ML estimates for known or invented materials (not first-principles results).

Im-3m W(110) on C2/m NbSb2(20-1)
functional: ML-r2SCAN+rVV10
remark: this method failed a lab check
work of separation W_sep: 3.04 J/m^2

Pnnm RuP2(001) on Fd-3m La2Zr2O7(110)
functional: ML-r2SCAN+rVV10
remark: this method failed a lab check
work of separation W_sep: 0.99 J/m^2

YScO3 (100) [Pnma] on 4H SiC (10-10)
functional: ML-r2SCAN+rVV10
remark: this method failed a lab check
work of separation W_sep: 2.36 J/m^2

Pd3Sn (100) [Pm-3m] on RbSmO2 (10-11) [R-3m], fit 2
functional: ML-r2SCAN+rVV10
remark: this method failed a lab check
work of separation W_sep: 0.90 J/m^2

TaC (100) [Fm-3m] on MgTi2O5 (001) [Cmcm]
functional: ML-r2SCAN+rVV10
remark: this method failed a lab check
work of separation W_sep: 1.26 J/m^2

Co (10-10) [P6_3/mmc] on GdVO4 (100) [I4_1/amd]
functional: ML-r2SCAN+rVV10
remark: this method failed a lab check
work of separation W_sep: 1.15 J/m^2

Cu (111) [Fm-3m] on CuAu (101) [P4/mmm]
functional: ML-r2SCAN+rVV10
remark: this method failed a lab check
work of separation W_sep: 3.08 J/m^2

Ag (100) [Fm-3m] on BaAl2Te4 (100) [P4/nbm]
functional: ML-r2SCAN+rVV10
remark: this method failed a lab check
work of separation W_sep: 0.58 J/m^2

Im-3m Ra(110) on F-43m ZnTe(110)
functional: ML-r2SCAN+rVV10
remark: this method failed a lab check
work of separation W_sep: 1.11 J/m^2

AlB2 (10-12) [P6/mmm] on HfRu (110) [Pm-3m]
functional: ML-r2SCAN+rVV10
remark: this method failed a lab check
work of separation W_sep: 4.06 J/m^2

Im-3m W(110) on P63/mmc Lu(0001)
functional: ML-r2SCAN+rVV10
remark: this method failed a lab check
work of separation W_sep: 3.92 J/m^2

HoRh (100) [Pm-3m] on Zr5Ge3 (10-10) [P6_3/mcm]
functional: ML-r2SCAN+rVV10
remark: this method failed a lab check
work of separation W_sep: 4.24 J/m^2

Sr3P4 (110) [Fdd2] on Y3TaO7 (010) [C222_1]
functional: ML-r2SCAN+rVV10
remark: this method failed a lab check
work of separation W_sep: 1.18 J/m^2

TiSi2 (010) [Fddd] on Zn2SnO4 (101) [Imma] [spinel (111)]
functional: ML-r2SCAN+rVV10
remark: this method failed a lab check
work of separation W_sep: 2.03 J/m^2

Tl (10-10) [P6_3/mmc] on Si3N4 (10-10) [P31c]
functional: ML-r2SCAN+rVV10
remark: this method failed a lab check
work of separation W_sep: 1.42 J/m^2

Sn (110) [I4_1/amd] on MgPdF6 (21-3-2) [R-3]
functional: ML-r2SCAN+rVV10
remark: this method failed a lab check
work of separation W_sep: 3.12 J/m^2